Neural-network predictions for known or invented materials (not simulated directly).

When crystalline WAlC2 deposited on HfO2, with 2 interfacial O atoms per nm² is calculated with ML-r2SCAN (remark: a learned potential made the glass; this method failed a lab check), the effective work function is 4.0 eV.
We ran ML-r2SCAN on crystalline Al3V deposited on ZrO2, with 4.5 interfacial O atoms per nm² (remark: a learned potential made the glass; this method failed a lab check) and found that its effective work function is 3.6 eV.
We ran ML-r2SCAN on Ti3In deposited on HfO2, with 7 interfacial O atoms per nm² (remark: a learned potential made the glass; this method failed a lab check) and found that its effective work function is 3.7 eV.
When Ru3Ba deposited on HfO2 is calculated with ML-r2SCAN (remark: a learned potential made the glass; this method failed a lab check), the effective work function is 3.3 eV.
We ran ML-r2SCAN on largely disordered Zn3W deposited on HfO2, with 2 interfacial O atoms per nm² (remark: a learned potential made the glass; this method failed a lab check) and found that its effective work function is 4.2 eV.
We ran ML-r2SCAN on Nb3Hf deposited on Al2O3 (remark: a learned potential made the glass; this method failed a lab check) and found that its effective work function is 3.8 eV.
We ran ML-r2SCAN on crystalline IrWN2 on amorphous ZrO2 (remark: a learned potential made the glass; this method failed a lab check) and found that its effective work function is 4.5 eV.
When CaGa on amorphous HfSiO4 is calculated with ML-r2SCAN (remark: a learned potential made the glass; this method failed a lab check), the effective work function is 3.7 eV.
We ran ML-r2SCAN on ZrSn deposited on Al2O3 (remark: a learned potential made the glass; this method failed a lab check) and found that its effective work function is 3.9 eV.
When Hf3Al on amorphous Al2O3 with 4.5 O/nm² between them is calculated with ML-r2SCAN (remark: a learned potential made the glass; this method failed a lab check), the effective work function is 3.7 eV.
When Y3Ga deposited on ZrO2 is calculated with ML-r2SCAN (remark: a learned potential made the glass; this method failed a lab check), the effective work function is 3.6 eV.
We ran ML-r2SCAN on Co3Pd on amorphous HfO2 (remark: a learned potential made the glass; this method failed a lab check) and found that its effective work function is 4.4 eV.
We ran ML-r2SCAN on largely disordered Al3Ru deposited on Al2O3 (remark: a learned potential made the glass; this method failed a lab check) and found that its effective work function is 3.6 eV.
When crystalline PdRe deposited on Al2O3 is calculated with ML-r2SCAN (remark: a learned potential made the glass; this method failed a lab check), the effective work function is 4.8 eV.
When La3Mg deposited on Al2O3, with 7 interfacial O atoms per nm² is calculated with ML-r2SCAN (remark: a learned potential made the glass; this method failed a lab check), the effective work function is 3.2 eV.
When Ni3Bi on amorphous HfSiO4 is calculated with ML-r2SCAN (remark: a learned potential made the glass; this method failed a lab check), the effective work function is 4.4 eV.
We ran ML-r2SCAN on In3Pt deposited on ZrO2 (remark: a learned potential made the glass; this method failed a lab check) and found that its effective work function is 4.0 eV.
We ran ML-r2SCAN on HfNb deposited on ZrO2 (remark: a learned potential made the glass; this method failed a lab check) and found that its effective work function is 3.8 eV.
We ran ML-r2SCAN on largely disordered Sr3Ir deposited on Al2O3 (remark: a learned potential made the glass; this method failed a lab check) and found that its effective work function is 3.1 eV.
When WHf3 on amorphous ZrO2 is calculated with ML-r2SCAN (remark: a learned potential made the glass; this method failed a lab check), the effective work function is 3.7 eV.
When AlSn deposited on HfSiO4 is calculated with ML-r2SCAN (remark: a learned potential made the glass; this method failed a lab check), the effective work function is 4.1 eV.
We ran ML-r2SCAN on AlMg deposited on ZrO2 (remark: a learned potential made the glass; this method failed a lab check) and found that its effective work function is 3.5 eV.
When crystalline Os deposited on ZrO2 is calculated with ML-r2SCAN (remark: a learned potential made the glass; this method failed a lab check), the effective work function is 4.6 eV.
When CaIn deposited on Al2O3 is calculated with ML-r2SCAN (remark: a learned potential made the glass; this method failed a lab check), the effective work function is 3.3 eV.
We ran ML-r2SCAN on PbBi on amorphous ZrO2 with 4.5 O/nm² between them (remark: a learned potential made the glass; this method failed a lab check) and found that its effective work function is 4.7 eV.
We ran ML-r2SCAN on largely disordered Co3Mg deposited on ZrO2 (remark: a learned potential made the glass; this method failed a lab check) and found that its effective work function is 3.8 eV.
We ran ML-r2SCAN on crystalline Si3TaC4 deposited on Al2O3 (remark: a learned potential made the glass; this method failed a lab check) and found that its effective work function is 4.1 eV.
When crystalline CuRh deposited on ZrO2 is calculated with ML-r2SCAN (remark: a learned potential made the glass; this method failed a lab check), the effective work function is 4.7 eV.
We ran ML-r2SCAN on Pb3Ta on amorphous HfSiO4 (remark: a learned potential made the glass; this method failed a lab check) and found that its effective work function is 4.3 eV.
We ran ML-r2SCAN on NbOs deposited on Al2O3 (remark: a learned potential made the glass; this method failed a lab check) and found that its effective work function is 4.0 eV.
When VZr deposited on Al2O3 is calculated with ML-r2SCAN (remark: a learned potential made the glass; this method failed a lab check), the effective work function is 3.6 eV.
We ran ML-r2SCAN on largely disordered Al3Ir deposited on Al2O3 (remark: a learned potential made the glass; this method failed a lab check) and found that its effective work function is 3.6 eV.